Output of a DFT surrogate for materials that may not exist (not first-principles results).

With ML-r2SCAN meta-GGA, we obtain for a neutral Nb vacancy in NbPd3Te (Amm2) (Nb-rich) a change of net moment of 0.00 μB.
With ML-r2SCAN+rVV10, we obtain for V$_{\mathrm{Ac}}^{0}$ in Ac4 Pt1 Se3 (No. 65) (Ac-rich) a change of net moment of 0.00 μB.
Calculations on V$_{\mathrm{H}}^{0}$ in H2 Hf1 Mn1 O6 P1 (No. 12) (H-rich) with ML-r2SCAN+U yield a change of net moment of 1.04 μB.
Calculations on V$_{\mathrm{Zn}}^{0}$ in Bi2 Cd1 Sr1 Zn1 (No. 36) (Zn-rich) with ML-r2SCAN+rVV10 yield a change of net moment of 0.00 μB.
Calculations on V$_{\mathrm{Al}}^{0}$ in Al1 B8 (No. 2) (Al-rich) with ML-r2SCAN meta-GGA yield a change of net moment of 0.00 μB.
Calculations on a neutral Fe vacancy in FeCuGa (P4/nmm) (Fe-rich) with ML-r2SCAN meta-GGA yield a change of net moment of -2.14 μB.
Calculations on V$_{\mathrm{Fr}}^{0}$ in Fr4 O4 Ru1 (No. 87) (Fr-rich) with ML-r2SCAN meta-GGA yield a change of net moment of 1.00 μB.
Calculations on V$_{\mathrm{Ti}}^{0}$ in Al2 Ti1 (No. 227) (Ti-rich) with ML-r2SCAN meta-GGA yield a change of net moment of -0.07 μB.